Q: What does ML-DFT (r2SCAN) give for a neutral vacant strontium site (Va_Sr) in triclinic SrGa2GeSiO8 (space group P-1, triclinic) (in the strontium-rich limit)?
A: The formation energy is 11.9 eV.

Task: estimate the ML-DFT (r2SCAN) result for a neutral vacant oxygen site (Va_O) in rhombohedral Nb3Fe3Ge2O12 (space group R-3, rhombohedral) (in the oxygen-rich limit).
Answer: formation energy 4.5 eV

Task: estimate the ML-DFT (r2SCAN) result for a neutral Cu vacancy in V5Cu4 (space group P41212) (Cu-rich).
Answer: formation energy 1.5 eV

Task: estimate the ML-DFT (r2SCAN) result for a neutral vacant yttrium site (Va_Y) in tetragonal YCu3Ru4O12 (space group I4_1/amd, tetragonal) (in the yttrium-rich limit).
Answer: formation energy 8.6 eV